These calculated values have been blurred a little, so none is exact

approximate hybrid DFT (HSE06) gives migration of the Sn(Zr)–Va(Zr) pair in monoclinic ZrO2 in P21/c (-4 charge state) a migration barrier (along [0 0 1]) of 2.24 eV.